Surrogate-model predictions

{"formula": "oP10-CrB4(100) on a hexagonal Ti(10-10) substrate", "xc": "ML-r²SCAN+rVV10", "separation work [J/m²]": 6.97}